compound & space group & system & method & remark & result \\
\hline
C18H10Cr2O6 & P2_1/c, No. 14 & - & ML-r2SCAN & - & direction-averaged coefficient of linear thermal expansion (CLTE) at 300 K 19 10⁻⁶/K \\
TaC(100) contact to TiS3 monolayer & - & - & ML-r²SCAN+rVV10 with HSE06 band edges & this method failed a lab check & φBn 0.1 eV \\
Si4Sn2As2Rh11 & Im-3, No. 204 & - & ML-r2SCAN & - & bulk modulus 196 GPa \\
Si0.27C0.27N0.05H0.41 glass (ρ = 2.142 g/cm³) & - & - & ML-r²SCAN+rVV10 & a learned potential made the glass & modulus of elasticity in tension 126 GPa \\
Ibam SiSe2(010) on Fm-3m HfO2(111) & - & - & ML-r²SCAN+rVV10 with HSE06 band edges & - & VBO (SiSe2 relative to HfO2) 1.3 eV \\
lanthanum molybdenum oxide La2MoO6 & P-1, No. 2 & (001) surface plane & ML-r2SCAN & - & surface energy 0.6 J m⁻² \\
Na6Ce4TiMnS12 & R-3m, No. 166 & - & ML-r2SCAN & - & intrinsic resistivity at 300 K 127 micro-ohm cm \\
Fm-3m Mg2Sn(110) on Pnma NdScO3(001) & - & - & ML-r²SCAN+rVV10 with HSE06 band edges & 4f levels left out & VBO (Mg2Sn relative to NdScO3) 4.3 eV \\